Rough figures, taken from calculations and perturbed at random.

The value we adopt for the approximate dielectric-dependent hybrid with spin–orbit coupling hole barrier from the first layer into the second of the interface of AgTaO3 with SrGeO3, (001) orientation, at the in-plane lattice constant of SrTiO3 is 0.56 eV.
Result for the interface of GaSb0.4375As0.5625 with GaSb0.625As0.375, (001) orientation, at the in-plane lattice constant of InP, approximate HSE06 with spin–orbit coupling level, hole barrier from the first layer into the second: -0.05 eV.
Result for In0.75Ga0.25P/In0.25Al0.75As0.875P0.125 on GaAs(001), approximate HSE06 with spin–orbit coupling level, hole barrier from the first layer into the second: about -0.1 eV.
The hole barrier from the first layer into the second that approximate HSE06 with spin–orbit coupling assigns to the interface of Al0.5625In0.4375As with GaSb0.625P0.375, (001) orientation, at the in-plane lattice constant of AlAs0.625Sb0.375 is -0.8 eV.
What does approximate HSE06 with spin–orbit coupling give for the hole barrier from the first layer into the second of the interface of Ga0.125Al0.875Sb with In0.1875Al0.0625Ga0.75Sb, (110) orientation, at the in-plane lattice constant of Al0.1875Ga0.8125Sb? about -0.78 eV.
